Estimates, from a fitted model

ML-estimated formation energy [eV/atom]
NaCl₂F₃ = -1.36
Al₂Au₀.₁Pt₀.₉ = -0.82
CrZnO₄ [P2₁/c] = -1.72
La₂Er₃As₅ = -1.62
LiIO₂F₂ = -1.52
Na₃AsCl₆O₆F₁₂ = -1.23
Ru₅Pb₃ = 0.25
dimagnesium carbide = -0.06
Ir₀.₆₅₆₆In₀.₀₁₃₄Se₂ = -0.39
CsBCr₂O₈ = -1.96
KRb2LuCl6 = -2.45
Na₂ZnCu₆Mo₄O₂₀ = -1.59
NiPt₂ = -0.07
Yb₂Er₂SCl₂O₄ = -3.37
InO₂ = -1.53
La₄As₃ = -1.47
lithium dimolybdate = -2.14
Ga₅Rh₂ = -0.51
Fe₁₂P₅ = -0.42
tungsten triselenide = -0.35
Al3Cl7 = -1.62
LiV(HO₂)₂ = -1.89
TiRb₂O₃ = -2.65
Ni₂AgGa = -0.18